Machine-learning estimates:

1L-α-In₂Se₃ (octahedral In down) supported on Cd(0001) was studied in ML-r2SCAN+rVV10 with HSE06 band edges (remark: this method failed a lab check), where its n-type Schottky barrier height equals -0.57 eV.